Learned estimates of DFT results for materials that may not exist (not calculations).

ZnRhRuTa in F-43m, cubic / ML-r2SCAN / ωp: 1.75 eV
IrCa4 in C2, monoclinic / ML-r2SCAN+rVV10 / ωp: 2.60 eV
LaY2Mg3Rh2Pt in Amm2 / ML-r2SCAN / ωp: 2.96 eV
RuTm2Sb6 in Pbam, orthorhombic / ML-r2SCAN / ωp: 2.42 eV
Ba2W in Pnma / ML-r2SCAN / ωp: 1.82 eV
PaNi2S3 in P21/m, monoclinic / ML-r2SCAN+rVV10 / ωp: 1.38 eV
Al2Au4Ti3 in P-3m1, trigonal / ML-r2SCAN / ωp: 2.67 eV
MnCo3Ga4 in Im-3m / ML-r2SCAN / ωp: 4.14 eV